Neural-network predictions for materials that may not exist (not calculations).

| formula | symmetry | functional | product of electrical resistivity ρ and carrier mean free path λ [×10⁻¹⁶ Ω m²] |
|---|---|---|---|
| PrGaPdPt | P63/mmc | ML-r²SCAN | 14 |
| Li2MnTe3 | P21/m | ML-r2SCAN+rVV10 | 40 |
| Mg2Co | Fddd | ML-r²SCAN | 21 |
| ZrRhPtIn | I-4m2 | ML-r²SCAN | 46 |
| Au4GaTlSb2 | I4/mmm | ML-r²SCAN | 10 |
| SrMgAl2 | Cmcm | ML-r²SCAN | 24 |
| MgSc7Ga5Ag3 | R-3m | ML-r²SCAN | 28 |
| Mn4SiSb2 | I4/mcm | ML-r²SCAN | 26 |
| ZrSi3Ge2 | C2/m | ML-r²SCAN | 38 |
| Ti3AlPdPt | F222 | ML-r²SCAN | 21 |
| CuRh2ScGa | P4/nmm | ML-r²SCAN | 16 |
| ScMgZn11 | C2/m | ML-r²SCAN | 16 |
| Ag2Sn3Ca8 | C2/m | ML-r2SCAN+rVV10 | 67 |
| Sc32Cr3Sb9P4Se16 | C2/c | ML-r²SCAN | 54 |
| MnPt3 | Cmmm | ML-r²SCAN | 8 |
| Tb7Rh2Se2 | Imm2 | ML-r²SCAN | 43 |
| Sr6Li2Mg3Ag2Sn6 | C222 | ML-r²SCAN | 58 |
| Sr2MgIr3Ge4 | Cmcm | ML-r²SCAN | 17 |
| La18AlCr2Ni2Rh4S9 | P3m1 | ML-r2SCAN+rVV10 | 51 |
| PdPt3Al | C2/m | ML-r²SCAN | 12 |
| Cs4Ni | Cmmm | ML-r2SCAN+rVV10 | 64 |
| Mg5Ta2N5 | C2/m | ML-r²SCAN | 32 |
| ScZnGe | P-6m2 | ML-r²SCAN | 18 |
| TiCo6Ga6 | P6/mmm | ML-r²SCAN | 30 |